# Learned estimates of DFT results

Within ML-r²SCAN with HSE06 band edges, a substitutional yttrium impurity at the calcium site in CaH2 (#62) (in the growth that favours it most) (remark: further charges may be stable) is found to have a defect formation energy at mid-gap of -0.7 eV.

Within ML-r²SCAN with HSE06 band edges, a substitutional silver impurity at the zinc site in ZnBeSe2 (#122) (in the growth that favours it most) (remark: further charges may be stable) is found to have a defect formation energy at mid-gap of -0.2 eV.

Within ML-r²SCAN with HSE06 band edges, a substitutional bromine impurity at the selenium site in Ag2Ga2Se3S (#5) (in the growth that favours it most) (remark: further charges may be stable) is found to have a defect formation energy at mid-gap of 0.7 eV.

Within ML-r²SCAN+rVV10 with HSE06 band edges, a substitutional selenium impurity at the phosphorus site in AgP15 (#2) (in the growth that favours it most) (remark: further charges may be stable) is found to have a defect formation energy at mid-gap of 0.7 eV.